# Predictions of a model fitted to DFT

In (I4/mmm), dilute Al solute
functional: ML-r2SCAN
impurity solution energy relative to its pure element: 0.55 eV

LuAl4In3Sb8 (P21)
functional: ML-r2SCAN+rVV10
bulk modulus K: 50.5 GPa

CuBTeSe (Cc), (041) surface, from the bulk band edges
functional: ML-HSE06
ionization potential: 5.12 eV

GaIrNbTa (Pmmm), pair of Ga_Nb and Nb_Ga antisite defects, charge: 0
functional: ML-r2SCAN
ΔE for site exchange of a nearby atom pair: 0.59 eV

MgTi2Zr(103) (P4mm)
functional: ML-r2SCAN
E_surf: 1.57 J m-2

Cu6S8Se4Sn3Zn3 (Cm), Ga_Zn
functional: ML-HSE06
remark: further charges may be stable
charge-state transition level (+/0) referenced to the VBM: 0.91 eV

AtO8S2Tl (Cmcm)
functional: ML-r2SCANh
electronic dielectric constant: 3.18

MoB(001)/W2C(010) interface
functional: ML-r2SCAN+rVV10
remark: this method failed a lab check
work per unit area to separate the interface into two free surfaces: 5.23 J m-2

a-SiO2/a-HfO2 (oxide layer: 50% Mg + 50% Lu, 3.6×10¹⁴ cations/cm²)
functional: ML-r2SCAN
remark: a learned potential made the glass; this method failed a lab check; the HfO2 is largely crystalline
threshold voltage shift: -0.283 V

Ga3MgPt14SnY2 (P4/mmm)
functional: ML-r2SCAN
free-carrier plasma frequency: 3.24 eV

fcc Cu, isolated Pt impurity
functional: ML-r2SCAN
impurity solution energy relative to its pure element: -0.59 eV

amorphous Ga0.11Si0.11Te0.78
functional: ML-HSE06
remark: a learned potential made the glass
predicted bandgap energy with band tails omitted: 1.36 eV

ordered SnTe0.5S1.5 (P3m1), V_Sn, in the growth that favours it most
functional: ML-r2SCAN+rVV10 with HSE06 band edges
remark: further charges may be stable
defect formation energy with EF halfway between the VBM and CBM: 1.57 eV

Mo0.94Ni0.06 glass
functional: ML-r2SCAN
remark: a learned potential made the glass; the modulus is about 15% above a fully relaxed glass's
E: 169 GPa

O3S(11-20) (R3c), from the bulk band edges
functional: ML-r2SCAN
ionization potential: 9.93 eV

In6O12U (P-1)
functional: ML-r2SCAN
electronic dielectric constant: 4.56

GdMnRbS3 (Cmcm)
functional: ML-HSE06
predicted energy band gap: 3.17 eV

PtAu(TeO4)2 (C2/m)
functional: ML-r2SCAN
predicted energy band gap: 0.00 eV

1L phosphorene in contact with Ga(010)
functional: ML-r2SCAN+rVV10 with HSE06 band edges
remark: this method failed a lab check
Ec − EF at the interface: 0.56 eV

BiAlO3/PbSnO3 heterojunction, (001) orientation, at the in-plane lattice constant of GdLuO3
functional: an ML model of a dielectric-dependent hybrid + SOC
remark: this method failed a lab check
conduction band offset (PbSnO3 relative to BiAlO3): 0.46 eV

BeZnSbRh2Au (P222)
functional: ML-r2SCAN
formation energy: -0.37 eV/atom

Cu2KNbSe4 (Ama2), Ir_Cu
functional: ML-HSE06
remark: further charges may be stable
acceptor ionization energy (0/-): 1.67 eV

La2Rh6Ga (Fm-3m), (100) surface
functional: ML-r2SCAN
electron work function: 3.65 eV

SiGe3/a-La0.8Ti0.2O1.6 interface
functional: ML-r2SCAN with hybrid band edges
remark: a learned potential made the glass; this method failed a lab check
conduction band offset (La0.8Ti0.2O1.6 relative to SiGe3): 2.50 eV

Hf5Si3 on InGaAs2(001)
functional: ML-r2SCAN with HSE06 band edges
remark: this method failed a lab check
Ec − EF at the interface: -0.05 eV

O2RuS4Ta3 (P4/mmm)
functional: ML-r2SCAN
shear modulus: 74 GPa

Cs2HgSnTe4 (P212121)
functional: ML-r2SCAN+rVV10
electron band mass: 0.48 m0

Br4In3K (Cmmm)
functional: ML-r2SCAN+rVV10
effective mass of a hole (m*h): 0.37 m0

Ba3Sr3Sn2O8 (P-1)
functional: ML-HSE06
predicted energy band gap: 2.61 eV

Au(100)/SrTiO3(110) interface
functional: ML-r2SCAN+rVV10 with HSE06 band edges
remark: this method failed a lab check
Ec − EF at the interface: 0.54 eV

N8Sc11Tl2Zr (Pmc2_1)
functional: ML-r2SCAN+rVV10
shear modulus: 93 GPa

BeC7Li2Si3 (I-42d)
functional: ML-r2SCAN
r2SCAN-calculated ε_inf: 6.43